Estimates, from a fitted model

ML-estimated formation enthalpy [eV atom⁻¹]
UH2C2: -0.31
U₃Al₁₀VNi₂ intermetallic: -0.40
KNpH2SeO7: -1.81
erbium thorium oxide Er₂Th₂O₇: -4.10
UH₆C₂S₉: -0.36
USn₃RuRe₂ intermetallic: -0.19
plutonium oxide Pu₃O₈: -3.05
protactinium tetraiodide (PaI₄): -1.15
ThPt3: -1.05
UDy₂ intermetallic (P6/mmm, no. 191): 0.02
K1 N1 O9 Th1 Ti2: -2.75
lanthanum thorium iron oxide La₂.₉₆Th₀.₀₄Fe₅O₁₂: -2.56
neodymium thorium iron oxide Nd₂.₉₆Th₀.₀₄Fe₅O₁₂: -2.55
B1 Cl1 O5 Pu2: -3.11
PaNiO2: -2.69
Na1 Po1: -0.63